Machine-learning estimates, not calculations

At the estimated r²SCAN level, V_O-mediated F_O diffusion in rutile titanium dioxide (triply positive) shows a migration barrier of 1.04 eV.
According to surrogate HSE, C on O's site next to interstitial vanadium (V, which isn't a vacancy) in HfO2 (Pca21) has an association energy for C_O′′ + vanadiumᵢ• -> (C_O-vanadiumᵢ)′ (isolated defects minus complex) of 1.49 eV.
According to ML-HSE, Sr_Si–Mg_Si in low quartz (silica) (remark: shallow levels aren't counted) has a transition level (2−/4−) above Ev of 5.06 eV.
At the ML-estimated HSE level, Nb_Ga–Ca_Ga in β-gallium oxide (remark: shallow levels aren't counted) shows an acceptor level (0/1−) above Ev of 4.02 eV.
According to surrogate HSE, Naᵢ–Si_Al in w-aluminum nitride has an association energy for Si_Al• + Naᵢ• -> (Si_Al-Naᵢ)•• (isolated defects minus complex) of -0.55 eV.
According to ML-predicted HSE, Niᵢ–Hf_Mg in rock-salt magnesium oxide has an association energy for Hf_Mg•• + Niᵢ•• -> (Hf_Mg-Niᵢ)•••• (isolated defects minus complex) of -1.85 eV.
According to ML-predicted HSE, Ti_Ge–Ca_Ge in rutile germanium dioxide (P4₂/mnm) (remark: shallow levels aren't counted) has a double acceptor level (1−/2−) above Ev of 1.33 eV.
At the ML-predicted HSE level, Cl_S–Ba_Mo in 2H-molybdenum disulfide (P6₃/mmc) shows an association energy for EF = Ev + Eg/2 (isolated defects minus complex) of 1.49 eV.
At the ML-HSE level, Ti_Si–K_C in 4H-silicon carbide (P6₃mc) shows an association energy for neutral defects (isolated defects minus complex) of 1.34 eV.
According to surrogate HSE, Feᵢ–B_Ga in hexagonal gallium nitride (remark: shallow levels aren't counted) has a donor level (1+/0) above Ev of 2.72 eV.
At the ML-HSE level, Fe migration by the vacancy mechanism in ZrO2 (P42/nmc) (tetragonal, on Zr's site, paired with a vacancy of Zr, charge -3) shows a migration barrier of 3.23 eV.
At the ML-estimated HSE level, Beᵢ–Si_N in β-silicon nitride shows an association energy for Si_N• + Beᵢ•• -> (Si_N-Beᵢ)••• (isolated defects minus complex) of -1.01 eV.